Source of all values: a machine-learned model estimating the named method's output, not calculations or measurements. Some random noise has been added.

Question: For SnO2 (P42/mnm) containing H at an interstitial site and Si occupying one O site as nearest neighbours, what is the pair stabilization energy (energy saved by combining two neutral defects into a neutral complex) in ML-estimated HSE06? Answer: about -0.03 eV.
As for the nearest-neighbour pair of C at a site normally held by O and Te substituting for O in In2O3 (Ia-3), the defect-pair binding energy (all species neutral, positive for attraction) with ML-estimated HSE06 comes out at about 1.4 eV.
Our ML-estimated HSE06 estimate of the pair binding strength (energy by which the neutral pair lies below its separate neutral constituents) for interstitial Ni and W occupying one Si site in adjacent positions in the 4H-SiC lattice is about 2.87 eV.
What does ML-estimated HSE06 give for the defect-pair binding energy (all species neutral, positive for attraction) of P on the Al sublattice immediately neighbouring an interstitial Na atom in wurtzite AlN? 1.0 eV.
In ML-estimated HSE06, the neutral binding energy (referenced to the two isolated neutral defects, positive if pairing is favoured) associated with the 1NN complex of an interstitial Ag atom with one Mn atom in an interstitial position in ZrO2 (P21/c) is 0.6 eV.
The binding energy (energy released when two neutral defects form a neutral pair) obtained with ML-estimated HSE06 for a defect pair in HfO2 (P21/c) with the Al interstitial next to the Mn_i defect is about -0.22 eV.
The ML-estimated HSE06 functional places the binding energy (drop in energy from two distant neutral defects to one neutral pair) for an interstitial vanadium atom paired with Mg occupying one C site at nearest-neighbour distance in diamond at about 7.2 eV.
Turning to Au at an interstitial site and the As-on-S substitution on neighbouring sites in bulk 2H-WS2, the ML-estimated HSE06 neutral-pair binding energy amounts to about 0.6 eV.
Modelling Sb at a site normally held by O next to a single Ta atom replacing Si in orthorhombic Si2N2O with ML-estimated HSE06, one finds that the neutral-pair binding energy is 3.0 eV.
With ML-estimated HSE06, the complex binding energy (sum of the two neutral formation energies minus that of the neutral pair) for the Na_i defect paired with an extra vanadium atom between lattice sites at nearest-neighbour distance in β-Ga2O3 is 0.7 eV.
Q: What is the ML-estimated HSE06 pair stabilization energy (energy saved by combining two neutral defects into a neutral complex) for one vanadium atom in place of a host Zn atom as a nearest neighbour of an extra Zr atom between lattice sites in ZnTe (F-43m)? A: 1.47 eV.
